Estimates, from a fitted model

# ML-estimated band gap E_g [electronvolts]; ML-estimated bulk modulus [GPa]
K6Pr2Cd9H6O18 | 3.07 63
Al3O7Os [Pna2_1] | 1.79 217
LiCe2TeO6 | 2.50 109
In0.28Ga0.72As | 1.06 68
SnCo2Se3 | 0.47 68
Cu4Tl3S10 | 1.24 40.5
SrSnSeS6 | 1.97 33.5
NaIn3P2S10 | 2.88 28.0
NaYbSiS4 | 2.42 40.4
TiFe0.1Ni0.9O3 | 2.31 190
CdAg6O4 [Pnna] | 1.50 82
MgV2Pb3O9 | 2.86 66
Li0.4Na0.6As1.96 | 1.26 27.7
CaSnAs2 | 0.82 47.4
RbBiS4 | 1.73 21.0
LiCaAs | 1.79 46.2